Estimates, from a fitted model

# ML-estimated bulk modulus [GPa]; ML-estimated elastic modulus [GPa]; ML-estimated thermal conductivity [W/(m K)]; ML-estimated volume per atom [Å^3]; ML-estimated melting point [kelvin]
La3Hf2Ge5Ag3 | 92, 125, 10.2, 21.4, 1741
LaAu3 | 89, 69, 20.0, 21.5, 1514
MgSe0.42S0.58 [F-43m, #216] | 66, 100, 5.4, 19.71, 1897
SrCo2 | 74, 67, 13.2, 18.01, 1192
Ba0.7Cd0.3SiO3 | 83, 103, 1.71, 14.81, 1673
Ba2Cr2O5 | 113, 139, 2.70, 14.58, 2064
K5Hf2Tl2Cl19 | 13.4, 17.0, 0.65, 28.6, 727
CeSrS3 | 57, 69, 1.62, 25.9, 1656